Machine-learning estimates for known or invented materials (not simulated directly)

| compound | space group | case | theory | remark | result |
|---|---|---|---|---|---|
| Hf2TaSi2 | P4/mbm | - | ML-r²SCAN | - | shear modulus 123 GPa |
| PtOs3Si8 | P63/mmc | - | ML-r²SCAN | - | resistivity at 300 K 34 μΩ cm |
| spinel Lu$_2$CdSe$_4$ | - | - | ML-r2SCAN+rVV10 | - | shear modulus 21 GPa |
| Ti(Pd) alloy at 850 K | - | - | ML-r²SCAN | - | free energy of segregation to grain boundaries -0.3 eV |
| monoclinic Cs$_9$AsTe$_3$ | P2/m | - | ML-r2SCAN+rVV10 | - | formation energy -1.0 eV/atom |
| monoclinic BaHgAsO$_6$ | C2 | - | ML-r2SCAN+U | - | electron effective mass 8 m_e |
| Rh(001) on a TeO$_2$(100) substrate | - | - | ML-r2SCAN+rVV10 with HSE06 band edges | - | electron barrier 2.2 eV |
| hexagonal La$_2$PtAs$_2$ | P6$_3$/mmc | - | ML-r²SCAN | - | estimated band gap 0.0 eV |
| monolayer WSSe (Se side down) on Cu(111) | - | - | ML-r2SCAN+rVV10 | - | unrelaxed work of separation 0.7 J/m² |
| SnHgCu2Te2Se2 | C2 | - | ML-r2SCAN+rVV10 | - | formation energy -0.2 eV/atom |
| rhombohedral ordered Mg$_{0.2}$Zn$_{0.8}$S (11$\bar{2}$3) surface | R3m | - | ML-r2SCAN+rVV10 | - | surface energy 0.8 J/m2 |
| monoclinic CaLu$_2$Te$_4$ | P2/m | B at an interstitial site | an ML model of the study of a defect (r2SCAN+rVV10, against HSE06's band edges) | further charges may be stable | defect's formation energy in mid-gap, under the growth that favours it 3.5 eV |